Surrogate-model predictions

Task: estimate the estimated r2SCAN+rVV10 result for a Mo(110)/Pd2Si(11−21) (Fe2P type) stack (remark: this method has passed no lab check, and failed one on pairs that react).
Answer: separation work 3.97 J/m²

Q: What does estimated r2SCAN+rVV10 give for orthorhombic MoO3(100) with a cubic ScSe(100) overlayer (remark: this method failed a lab check: work of separation)?
A: The ideal work of separation (W_sep) is 2.13 J/m².

Task: estimate the estimated r2SCAN+rVV10 result for monoclinic Sb2AsS2(20-1) with an orthorhombic InS(010) overlayer.
Answer: ideal work of separation (W_sep) 0.32 J/m²

Task: estimate the estimated r2SCAN+rVV10 result for cubic ThN(100) with a tetragonal MnGa(001) overlayer.
Answer: ideal work of separation (W_sep) 2.22 J/m²

Task: estimate the estimated r2SCAN+rVV10 result for Pm-3m VIr3(110) on P6/mmm TaB2(10-12).
Answer: ideal work of separation (W_sep) 4.76 J/m²

Task: estimate the estimated r2SCAN+rVV10 result for R-3m Ti5Al2C3(0001) on Pm-3m LaCd(110).
Answer: ideal work of separation (W_sep) 2.63 J/m²

Q: What does estimated r2SCAN+rVV10 give for Pmc21 ScAlN2(010) [wurtzite (10-10)] on Fm-3m KCl(100)?
A: The ideal work of separation (W_sep) is 0.75 J/m².

Task: estimate the estimated r2SCAN+rVV10 result for Fm-3m HfN(100) on P-6m2 MoC(10-10).
Answer: ideal work of separation (W_sep) 3.65 J/m²

Task: estimate the estimated r2SCAN+rVV10 result for cubic HfRu(100) with a cubic Ta(100) overlayer.
Answer: ideal work of separation (W_sep) 7.07 J/m²

Task: estimate the estimated r2SCAN+rVV10 result for a NiAl(110)/GaN(10−10) (wurtzite type) stack (remark: this method failed its lab check).
Answer: separation work 1.88 J/m²

Task: estimate the estimated r2SCAN+rVV10 result for tetragonal SrTiN2(001) with a hexagonal Ru(0001) overlayer (remark: this method failed a lab check: work of separation).
Answer: ideal work of separation (W_sep) 1.21 J/m²

Task: estimate the estimated r2SCAN+rVV10 result for cubic HfO2(110) with a cubic BeSe(110) overlayer.
Answer: ideal work of separation (W_sep) 1.82 J/m²

Task: estimate the estimated r2SCAN+rVV10 result for P63/mmc PtSb(10-10) on P4/nmm PrOI(001) (remark: this method failed a lab check: work of separation).
Answer: ideal work of separation (W_sep) 0.24 J/m²

Task: estimate the estimated r2SCAN+rVV10 result for a V(110)/CaSnO3(001) (orthorhombic perovskite type) stack (remark: this method failed a lab check: a work of adhesion's change between two substrates).
Answer: separation work 4.47 J/m²

Q: What does estimated r2SCAN+rVV10 give for P213 CoSi(100) on R-3m CuCrO2(1-102) (remark: this method failed a lab check: work of separation)?
A: The ideal work of separation (W_sep) is 1.91 J/m².

Q: What does estimated r2SCAN+rVV10 give for trigonal La2O3(0001) with an orthorhombic Pb3O4(100) overlayer?
A: The ideal work of separation (W_sep) is 0.85 J/m².

Task: estimate the estimated r2SCAN+rVV10 result for cubic InAs(100) with a tetragonal AgIn5Se8(001) overlayer.
Answer: ideal work of separation (W_sep) 0.63 J/m²

Q: What does estimated r2SCAN+rVV10 give for tetragonal ZrO2(001) with a rhombohedral PdCoO2(0001) overlayer (remark: this method failed a lab check: work of separation)?
A: The ideal work of separation (W_sep) is 2.26 J/m².

Task: estimate the estimated r2SCAN+rVV10 result for rhombohedral BaTiO3(11-20) with a hexagonal YGa2(10-11) overlayer (remark: this method failed a lab check: work of separation).
Answer: ideal work of separation (W_sep) 1.64 J/m²

Task: estimate the estimated r2SCAN+rVV10 result for cubic Co(111) with a cubic Fe4N(111) overlayer.
Answer: ideal work of separation (W_sep) 5.08 J/m²

Q: What does estimated r2SCAN+rVV10 give for monoclinic ScTaO4(010) with a tetragonal CoSn2(110) overlayer (remark: this method failed a lab check: work of separation)?
A: The ideal work of separation (W_sep) is 0.54 J/m².

Task: estimate the estimated r2SCAN+rVV10 result for rhombohedral RbLaS2(10-14) with a HfO2(110) (Pca21) overlayer.
Answer: ideal work of separation (W_sep) 0.95 J/m²

Task: estimate the estimated r2SCAN+rVV10 result for Pnma Ni2Si(001) on Pm-3m CsCl(110) (remark: this method failed a lab check: work of separation).
Answer: ideal work of separation (W_sep) 0.61 J/m²

Task: estimate the estimated r2SCAN+rVV10 result for a Ni(001)/ZnTiO3(0001) (ilmenite type) stack (remark: this method failed a lab check: a work of adhesion's change between two substrates).
Answer: separation work 1.36 J/m²

Task: estimate the estimated r2SCAN+rVV10 result for I41/amd WB(001) on I4/mmm SrGa4(103).
Answer: ideal work of separation (W_sep) 2.16 J/m²

Task: estimate the estimated r2SCAN+rVV10 result for cubic LuRh2(110) with a cubic Nb(110) overlayer.
Answer: ideal work of separation (W_sep) 4.52 J/m²

Task: estimate the estimated r2SCAN+rVV10 result for hexagonal InN(10-10) with a rhombohedral RbPrSe2(0001) overlayer.
Answer: ideal work of separation (W_sep) 0.54 J/m²

Task: estimate the estimated r2SCAN+rVV10 result for Fm-3m Cu(111) on P42/mnm TiO2(100) (remark: this method failed a lab check: work of separation).
Answer: ideal work of separation (W_sep) 0.78 J/m²

Q: What does estimated r2SCAN+rVV10 give for rhombohedral KTbS2(0001) with a cubic Ta(111) overlayer (remark: this method failed a lab check: work of separation)?
A: The ideal work of separation (W_sep) is 0.44 J/m².

Q: What does estimated r2SCAN+rVV10 give for tetragonal SrGa4(103) with a hexagonal Hf(10-10) overlayer?
A: The ideal work of separation (W_sep) is 2.55 J/m².

Task: estimate the estimated r2SCAN+rVV10 result for P21/m MoTe2(001) on Fm-3m Ni(110).
Answer: ideal work of separation (W_sep) 1.76 J/m²

Task: estimate the estimated r2SCAN+rVV10 result for Zr(0001) on LaScO3(100) (orthorhombic perovskite structure) (remark: this method failed a lab check: a work of adhesion's change between two substrates).
Answer: separation work 2.16 J/m²